{"formula": "AlN", "sg": "F-43m", "case": "Si on the Al site", "xc": "ML-DFT-HSE06", "remark": "further charges may be stable", "ε(+/0) − E_v [eV]": 4.47}
{"formula": "Sr2Cd3Hg3S4O4", "sg": "I-4m2", "xc": "ML-DFT-r2SCAN", "electron effective mass m* [m_e]": 0.181}
{"formula": "Cd5TiAu6", "sg": "Cmmm", "xc": "ML-DFT-r2SCAN", "bare plasma frequency ω_pl [eV]": 4.75}
{"formula": "Li2MnNpS4", "sg": "P2/m", "xc": "ML-DFT-r2SCAN", "hole effective mass [m_e]": 1.63}
{"formula": "CsCaGeTe3", "sg": "Pm", "xc": "ML-DFT-r2SCAN", "electron effective mass m* [m_e]": 0.59}
{"formula": "La3InSe6", "sg": "Cmc2_1", "xc": "ML-G₀W₀@HSE06 with spin-orbit coupling", "predicted energy band gap [eV]": 2.88}
{"formula": "CrRhGaO4", "sg": "P4122", "xc": "ML-r²SCAN+U and HSE06", "static relative permittivity": 10.0}
{"formula": "Ge3TeSe2", "sg": "Cmme", "case": "at a temperature of 300 K", "xc": "ML-r²SCAN+rVV10", "isotopically pure lattice thermal conductivity [W/m-K]": 2.54}